Surrogate-model predictions for known or invented materials

[ML-HSE06] BaC2 [C2/m]: estimated band-gap energy = 3.36 eV
[ML-HSE06] Ti2Ir2BiAs [Pm], O atom occupying an As lattice site (O_As) (remark: further charges may be stable): (0/-) CTL above the VBM = 0.30 eV
[ML-r²SCAN] Pr2HoSi2 (100) surface [P4/mbm]: surface formation energy = 1.23 J/m^2
[ML-r2SCAN+rVV10 with HSE06 band edges] film of CoAl(110) on TeO2(100): electron barrier height = 2.04 eV
[ML-HSE06, on the structure from r2SCANh] SiOSe [P2_1/c]: optical dielectric constant ε∞ calculated with HSE06 = 3.44
[ML-r²SCAN] a-SiO2/bismuth oxide/a-HfO2 heterostructure (remark: a learned potential made the glass; this method failed a lab check; the HfO2 is largely crystalline): threshold-voltage change (ΔVTH) = -0.719 V
[ML-r²SCAN] La7SnGeBiSb [Pmn2_1]: resistivity ρ at 300 K = 185 uOhm cm
[ML-r²SCAN] Mg5In6 (101) surface [Cmmm]: WF = 3.85 eV
[ML-r2SCAN+rVV10] Te-Sb-Se glass (36 at.% Sb and 23 at.% Se, balance Te) (remark: a learned potential made the glass): E-modulus = 20.4 GPa
[ML-r²SCAN] Zn2ScAsO6 [Pna21], (110) surface: surface formation energy = 1.14 J/m^2
[ML-PBEsol] LaRhSb [F-43m]: resistivity ρ at 300 K = 105 uOhm cm
[ML-r2SCAN with HSE06 band edges] Li2ZnSiTeS3 [Cm], F atom occupying a Te lattice site (F_Te), in the growth that favours it most (remark: further charges may be stable): defect formation energy with EF halfway between the VBM and CBM = 1.50 eV
[ML-r²SCAN] HoIr2 [Fd-3m], (110) surface: Ead of S using r²SCAN = -3.14 eV
[ML-r²SCAN] RbAu [Pm-3m]: low-frequency dielectric constant = 9.3
[ML-r2SCAN+U] CrPO4 [Pnma] (remark: without LO-TO splitting): ω_max(Γ) = 1191 cm-1
[ML-HSE06] Ca2(C2O4)Cl2·2H2O [C2/m], F vacancy defect (Vac_F) (remark: further charges may be stable): (0/-) CTL above the VBM = 5.00 eV
[ML-r²SCAN] Ca [Fm-3m], dilute-limit Ge incorporation: enthalpy of dissolution of the solute from its elemental form = -1.01 eV
[ML-r2SCAN+rVV10] film of Ni(001) on B-ended NbB2(0001) (remark: this method failed a lab check): W_sep = 4.88 J/m^2
[ML-r2SCAN+rVV10] Nb5Te4(110)/CuAl2(101) (remark: this method failed a lab check): W_sep = 1.05 J/m^2
[ML-r2SCAN+rVV10 with HSE06 band edges] monolayer GaS on Rh(110) (remark: this method failed a lab check): electron barrier height = 0.97 eV
[ML-r2SCANh] Ba35GeO36 [P1]: electronic contribution to the dielectric constant = 3.78
[ML-HSE06] Sr2BeGe2O7 [P-421m]: electronic contribution to the dielectric constant = 2.93
[ML-r2SCAN+rVV10] RbAuRuS3 [C2/m]: average electron effective mass = 2.32 m0
[ML-r2SCAN with hybrid band edges] amorphous Hf0.7Ta0.3O2.15 on Si3Ge (remark: a learned potential made the glass; this method failed a lab check): electron tunneling barrier = 1.40 eV
[ML-r2SCAN+rVV10] LaCuOSe(100)/Sb2Se3(101) (remark: this method failed a lab check): W_sep = 0.48 J/m^2
[ML-HSE06] Cu2MoS4 (103) surface [P-42m], from the bulk band edges: ionization potential (IP) = 6.11 eV
[ML-r2SCAN+rVV10 with HSE06 band edges] MnTe(0001)/BaI2(101), coincidence cell 2: hole barrier from the film into the substrate = 1.49 eV
[ML-r2SCAN+rVV10] Mg7Sn2Bi2 [Cmmm], Sn and Mg on each other's sites, charge: 0: close anti-site pair energy = 1.23 eV
[ML-r²SCAN] CoAuS2 [P63/mmc], at 300 K: lattice thermal conductivity κl in the absence of isotopic disorder = 35 W/m-K
[ML-r²SCAN] Ca7MgGe4Se16 (001) surface [I4/m]: surface formation energy = 0.48 J/m^2
[ML-r2SCAN+rVV10 with HSE06 band edges] AlAs(110)/Xe(111): hole barrier from the film into the substrate = 2.41 eV
[ML-r2SCAN+rVV10 with HSE06 band edges] P-3m1 Ta2C(01-11) on Pmc21 AlInN2(010) [wurtzite (10-10)] (remark: this method failed a lab check): electron barrier height = 0.38 eV